Learned estimates of DFT results for materials that may not exist (not simulated directly).

Crystal, Space group, Functional, Result
Cd2Tl2SnBr6, C2/m, ML-r2SCAN+rVV10 shifted to the HSE06 gap, onset of direct absorption at 1 per μm 2.91 eV
LaNiZn2Bi, Imm2, ML-r²SCAN, wavelength (dip in reflectance) 519 nm
Ba2YInTe5, Cmc2_1, ML-r2SCAN+rVV10, formation energy with spin-orbit coupling -1.56 eV/atom
Y2MnZn, Pmm2, ML-r²SCAN, highest plasma frequency 3.32 eV